Estimated by a model fitted to DFT

With ML-estimated HSE06, we obtain for a Pd(Si)-Pt(Si) pair in c-silicon an E_b (Fermi level at the conduction band minimum, positive = bound) of 1.02 eV.